Neural-network predictions for possibly hypothetical materials

| Compound | Method | Remark | CBO (film relative to the substrate) [eV] |
|---|---|---|---|
| R-3m CsICl₂(01-12)/Fm-3m CaSe(100) junction | ML-r2SCAN+rVV10 with HSE06 band edges | - | -1.49 |
| P-4m2 AlGaAs₂(112) [zincblende (110)]/P6₃mc ZnO(10-10) junction | ML-r2SCAN+rVV10 with HSE06 band edges | - | 1.22 |
| Pnma Ca₃AsN(100)/P6₃/m Si₃N₄(10-10) junction | ML-r2SCAN+rVV10 with HSE06 band edges | - | -1.99 |
| F-43m AlAs(111)A/R-3m NaHoS₂(0001) junction | ML-r2SCAN+rVV10 with HSE06 band edges | 4f levels left out | 0.46 |